# Neural-network predictions for known or invented materials (not calculations)

Calculations on monoclinic Ba16Li8Se21S3 (space group #8) with ML-r2SCAN yield an elastic constant (C12) of 23 GPa. With ML-HSE06, we obtain for UOF4 (space group R3m) a reflectance below the gap of 0.0476. Calculations on cubic BaCa2Ni6Ge12Rh3 (space group #221) with ML-r2SCAN yield a reflectance (550 nm) of 53.7 %. With ML-r2SCAN, we obtain for orthorhombic Li2CuRuF8 (space group #65) a minimum lattice thermal conductivity of 1.13 W/(m K). Calculations on cubic Na2LiMnH6 (space group #225) with ML-r2SCAN yield a largest atomic moment of 1.60 μB. With ML-r2SCAN + spin-orbit coupling, we obtain for Cs2BrF (space group R-3m) a conduction spin splitting coefficient α of 0.0000 eV Å. With ML-r2SCAN, we obtain for tetragonal ZrFe5Si (space group #123) a wavelength (dip in reflectance) of 469 nm. With ML-r2SCAN + spin-orbit coupling, we obtain for rhombohedral Cs3Sr3IO8 (space group #166) a valence spin splitting of 0.00 meV.